We used a machine-learned model to estimate what the named method would give for every value below; these are not calculations or measurements. Some random noise has been added.

Surrogate DFT-r2SCAN | the Fe_i defect at the buried interface of HfSi (FeB type)-covered Ge(110) (remark: an idealized interface) | segregation energy per dopant atom | -3.03 eV
Our surrogate DFT-r2SCAN estimate of the segregation energy (negative when the best interface site is more stable than a site inside the semiconductor) for an interface between NbSi2 (CrSi2 type) and Ge(110) containing C on a host lattice site (remark: an idealized interface) is -1.10 eV.
Within surrogate DFT-r2SCAN, the bulk-to-interface segregation energy for an interface between Sb and Si(001) containing C occupying one Si site (remark: an idealized interface) comes to -0.15 eV.
Next is Pt3Si on SiGe(001) with the Ni_i defect at the interface (remark: an idealized interface), where surrogate DFT-r2SCAN puts the minimum segregation energy (interface minus semiconductor interior, at the most favourable site) at about -1.3 eV.
For the interfacial dopant segregation energy of one Zn atom in place of a host Si atom at the interface of SiGe(001) with an overlayer of CaGe (CrB type) (remark: an idealized interface), surrogate DFT-r2SCAN yields -1.0 eV.
Here the segregation energy (minimum dopant energy over interface sites minus its energy within the semiconductor) for one Sn atom in place of a host Ge atom at the plane of contact between NiGe and Ge(111) (remark: an idealized interface) is given by surrogate DFT-r2SCAN as -0.29 eV.
We consider Se on the Ge sublattice sitting between the VSi2 film and the Ge(001) surface (remark: an idealized interface), for which the surrogate DFT-r2SCAN energy of segregation (dopant at the optimal interface site minus dopant in the semiconductor) is -2.3 eV.
The bulk-to-interface transfer energy (dopant energy at the best interface site minus that in the semiconductor) obtained with surrogate DFT-r2SCAN for substitutional C where Nb6C5 (relaxed from COD 1536531) meets Si(111) (remark: an idealized interface) is -1.4 eV.
Estimated segregation energy for a single Na interstitial at the interface of Si(110) with an overlayer of ZrVSi (relaxed from COD 9008332) (remark: an idealized interface) (surrogate DFT-r2SCAN): -0.6 eV.
Note that the surrogate DFT-r2SCAN segregation energy (dopant energy at the best interface site minus that inside the semiconductor) for the Pb/Si(001) interface with an extra Ti atom between lattice sites (remark: an idealized interface) is about -0.6 eV.
The surrogate DFT-r2SCAN prediction for the segregation energy (energy change on moving the dopant from inside the semiconductor to its most stable interface site) of Be on the Si sublattice at the interface of La5Si3 on SiGe(001) (remark: an idealized interface) is -1.6 eV.
For the As_Ge substitutional defect located at the Ge(111)/Ir2Si boundary (remark: an idealized interface), surrogate DFT-r2SCAN gives the interface segregation energy (lowest-energy interface site minus semiconductor bulk site) as about -0.99 eV.
Q: What is the surrogate DFT-r2SCAN interface segregation energy (lowest-energy interface site minus semiconductor bulk site) for the Mg-on-Si substitution where PtAl2 meets Si(110) (remark: an idealized interface)? A: -2.98 eV.
The surrogate DFT-r2SCAN data give the bulk-to-interface transfer energy (dopant energy at the best interface site minus that in the semiconductor) for Ag at an interstitial site sitting between the ZrGe film and the Si(001) surface (remark: an idealized interface) as -3.3 eV.
For an interstitial Pt atom at the Si(001) face beneath a layer of Y2C (relaxed from COD 1531888) (remark: an idealized interface), the segregation energy (dopant energy at the best interface site minus that inside the semiconductor) at the surrogate DFT-r2SCAN level of theory is -3.0 eV.
Surrogate DFT-r2SCAN | Mg substituting for Si at the boundary between Si(111) and a film of Zn (hcp) (remark: an idealized interface) | minimum segregation energy (interface minus semiconductor interior, at the most favourable site) | -2.0 eV
For one Cl atom in an interstitial position at the Pd/Si(111) interface (remark: an idealized interface), the surrogate DFT-r2SCAN interface segregation energy is -2.6 eV.
